Machine-learned estimates follow: all values approximate what the named method would give, and none is a calculation or measurement. Some random noise has been added.

Based on estimated r2SCAN+rVV10, the work of adhesion (energy per area to part the interface into relaxed surfaces, leaving the impurity where the energy is lower) for Ir(001) on VN(110) (rock salt structure) with C at an areal density of 3.5 nm^-2 between them (remark: this method has passed no lab check, and failed one on pairs that react) is estimated at 3.50 J/m2.
Result for a substitutional Be atom in the interfacial region of TaAl3 (relaxed from COD 4312726)/Si(001) (remark: an idealized interface), estimated r2SCAN level, segregation energy (dopant energy at the best interface site minus that inside the semiconductor): -1.6 eV.
Using estimated HSE06, we find that the binding energy (neutral pair relative to its separate neutral parts, positive if bound) for the nearest-neighbour pair of one Te atom in place of a host O atom and Si at a site normally held by Hf in HfO2 (P21/c) is about 2.84 eV.
Method: estimated r2SCAN; property: interface segregation energy (lowest-energy interface site minus semiconductor bulk site); structure: Ti5Si3 on SiGe(001) with a single Mg atom replacing Si at the interface (remark: an idealized interface); value: -2.3 eV.
Note that the estimated HSE06 defect binding energy (pair and separate parts all uncharged, positive means bound) for a vacancy on the Si sublattice and one Hf atom in place of a host Si atom in adjacent positions in the SiC (P63mc) lattice is about -0.12 eV.
Within estimated HSE06, the complex binding energy (sum of the two neutral formation energies minus that of the neutral pair) for a single F interstitial with an interstitial Pt atom as its nearest neighbour in SiGe comes to about 1.3 eV.
In the case of Be occupying one Ge site at the Ge(001) face beneath a layer of amorphous Sc0.9Si0.1O1.55 (remark: an idealized interface; a learned potential made the glass), the interfacial segregation energy (energy at the preferred interface site, taking the semiconductor interior as zero) from estimated r2SCAN is about -1.9 eV.
Estimated pair binding strength (energy by which the neutral pair lies below its separate neutral constituents) for a vacant Y site as a nearest neighbour of the Cl_O substitutional defect in bixbyite Y2O3 (estimated HSE06): 5.7 eV.
With estimated HSE06, the pair binding strength (energy by which the neutral pair lies below its separate neutral constituents) for the 1NN complex of an extra Au atom between lattice sites with Ru at a site normally held by Si in hafnon, HfSiO4 is about 1.7 eV.
Based on estimated r2SCAN, the segregation energy per atom (most stable interface position minus a position inside the semiconductor) for Sb on the Si sublattice at the interface of Si(110) with an overlayer of Mg (remark: an idealized interface) is estimated at about -1.3 eV.
With exchange and correlation described by estimated HSE06, the pair dissociation energy (energy needed to split the neutral pair into isolated neutral defects) for interstitial O as a nearest neighbour of C occupying one N site in BN (P63/mmc) is 2.05 eV.
